Rough figures, taken from calculations and perturbed at random.

In the approximate HSE06 description of Li on Zn's site next to interstitial Li in wurtzite ZnO (P63mc) (remark: Li_Zn probably holds its hole too weakly here), the pairing energy for EF at midgap (energy released on pairing) is 0.81 eV.
As for the Ga_In–Oᵢ complex in bixbyite In₂O₃, the pairing energy for Fermi level at the host's own trapped hole's level (energy released on pairing) with approximate HSE06 comes out at about 0.60 eV.
Modelling the Mg_Hf–Sr_Hf complex in m-HfO₂ (remark: the host may rearrange around Mg_Hf–Sr_Hf(+1); a lower state of Mg_Hf–Sr_Hf(+1) may be missing; the host may rearrange around Mg_Hf(+2); the host may rearrange around Sr_Hf(+2)) with approximate HSE06, one finds that the pairing energy for Fermi level at the host's own trapped hole's level (energy released on pairing) is about 0.62 eV.
Within the approximate HSE06 approximation, the pairing energy for EF at the CBM (energy released on pairing) for the Be_Ga–Zn_Ga complex in wurtzite GaN (P6₃mc) takes the value about -0.37 eV.
The short answer is that the approximate HSE06 pairing energy for Li_Ga⁰ + Liᵢ⁺ ⇌ (Li_Ga-Liᵢ)⁺ (energy released on pairing) for the Li_Ga–Liᵢ complex in wurtzite GaN is 0.90 eV.
